Estimates, from a fitted model

Columns: ML-estimated fundamental band gap [eV]; ML-estimated volume per atom [Å³]; ML-estimated shear modulus [GPa]
Y2ZnS3.8Se0.2 is 2.7 23.6 28.6
Ag2GeS3Sb6Se9 is 1.2 25.6 13.2
GeO8W2 is 4.0 14.50 37.8
FNSi is 6.9 11.81 63
SnZr0.69Ti0.31Te3 is 0.23 29.8 19.2
CePdSe3 is 0.60 22.9 25.1
Bi2K3Pr is 0.28 39.3 10.6
Ga2PbS6Si is 2.8 22.5 20.3
GeH5CI1.48Br1.52N2 is 2.2 18.32 5.8
Cs2In2B1.6La0.4O7 is 3.7 16.17 28.2
Ag2KRh(CN)6 is 4.6 19.21 6.6
Sr5W2O11 is 3.7 14.33 56
Lu2Se3 is 2.4 27.0 28.7
C2/m Sr3FeNb2O9 is 1.6 12.82 67
LiPr3(BrO2)2 is 4.9 18.05 35.4
O5PTa2Y is 1.3 13.45 77
Cs0.98Mg0.02Dy2Ag3Te5 is 1.3 31.1 17.2
La2.94Y0.06BiO3 is 0.76 22.1 31.3
Mg(NdS2)2 is 2.7 23.4 30.4
Ba2ErCrTe5 is 0.61 32.9 20.2
Lu0.21Pr0.79AsO4 is 5.2 13.24 55
BaCl2O2Sr2 is 5.3 22.6 26.3
ClHgI is 3.1 34.1 6.2
Pt0.9312Pd0.0388S2 is 0.8 18.28 36.2
CuIn0.42Al0.58Se2 is 1.7 22.7 25.7
CdFeIO2 is 2.2 18.62 20.8
C6CaF3KO6 is 4.3 13.98 10.4
RbSe4Y is 1.8 28.6 18.2
Sn2SbS1.94Se0.06I3 is 1.6 32.9 10.1
Cd0.64Sr0.36F2 is 7.3 14.64 27.6
SbS0.2Se0.8I is 1.7 30.9 10.7
Ga2Na2S6Si is 3.6 22.7 14.5